ML estimates for possibly hypothetical materials (not calculations)

Crystal & Space group & System & Method & Ionization potential (IP) [eV] \\
\hline
RbNaSr$_2$Br$_6$(10$\bar{1}$4) surface & R3 & from the bulk band edges & ML-HSE06 hybrid DFT & 7.55 \\
Ca$_4$Ti$_5$Si$_4$O$_{22}$(010) surface & C2/m & from the bulk band edges & ML-HSE06 hybrid DFT & 8.42 \\